ML estimates for materials that may not exist (not first-principles results)

the Sc-Zn-Ni compound Sc<sub>3</sub>Zn<sub>7</sub>Ni<sub>2</sub> (P6/mmm, #191) was studied in ML-DFT-r2SCAN, where its unscreened plasma frequency equals 4.0 eV. La<sub>41</sub>Al<sub>6</sub>BPd<sub>6</sub> (R-3m, #166) was studied in ML-DFT-r2SCAN, where its unscreened plasma frequency equals 1.7 eV. MgCuRh<sub>2</sub>O<sub>7</sub> (magnesium copper rhodium oxide) (Fm-3m, #225) was studied in ML-DFT-r2SCAN, where its unscreened plasma frequency equals 1.8 eV. Ba2Zn9In2Pd7 (P-6) was studied in ML-DFT-r2SCAN, where its unscreened plasma frequency equals 4.1 eV. Within ML-DFT-r2SCAN, the Sr-Ca-Ni-Au compound Sr<sub>3</sub>Ca<sub>6</sub>Ni<sub>2</sub>Au<sub>3</sub> (R3m, #160) is found to have an unscreened plasma frequency of 2.2 eV. Ca3Rh7Ga2 (R-3m) was studied in ML-DFT-r2SCAN, where its unscreened plasma frequency equals 3.0 eV. SrAuSb<sub>2</sub> (strontium gold antimonide) (P4/nmm, #129) was studied in ML-r2SCAN+rVV10, where its unscreened plasma frequency equals 4.5 eV. Sr16Tl4Sn9Ge3 (Pmm2) was studied in ML-DFT-r2SCAN, where its unscreened plasma frequency equals 1.6 eV. Within ML-DFT-r2SCAN, the Ho-Sc-Al-Zn compound Ho<sub>3</sub>Sc<sub>2</sub>Al<sub>3</sub>Zn<sub>9</sub> (Pbcn, #60) is found to have a Drude plasma frequency calculated with r2SCAN of 3.0 eV. Within ML-DFT-r2SCAN, Ca<sub>5</sub>Cu<sub>2</sub>Sb (calcium copper antimonide) (I4/mcm, #140) is found to have an unscreened plasma frequency of 2.3 eV. Within ML-DFT-r2SCAN, the W-Nb compound WNb<sub>3</sub> (R-3m, #166) is found to have an unscreened plasma frequency of 7.9 eV. RhCuGe3 (C2/m) was studied in ML-DFT-r2SCAN, where its unscreened plasma frequency equals 3.9 eV.